Predictions of a model fitted to DFT for materials that may not exist (not first-principles results)

formula; space group; method; remark; result
palladium(111)/TaN-terminated ditantalum nitride (10−11) (ε-Fe2N structure) stack; -; ML-r2SCAN+rVV10; this method failed a lab check; Wad (capped at 2γ_metal) 3.54 J/m2
Al6 Cu1 Ga1 La2; #107; ML-r2SCAN; -; reflectance at the dip minimum 56.4 %
Cl7 Fe3 I3 Tl2; #6; ML-r2SCAN+U+rVV10; -; highest Γ-point LO phonon wavenumber 348 cm-1
Fe2 Mg3 Sr2; #12; ML-r2SCAN; -; A^U 1.24
Ti3Hg3Bi2Pb3S8; Cm; ML-r2SCAN; -; B/G 2.45
C2 Ge1 O4; #15; ML-r2SCAN+rVV10; -; largest phonon DOS gap 390 cm-1
Co7 Pt3; #38; ML-r2SCAN; -; average acoustic velocity 2.90 km s⁻¹
Ag1 Ga3 Ir2 La2 Ru1; #65; ML-r2SCAN; -; real dielectric function ε1(633 nm) -1.0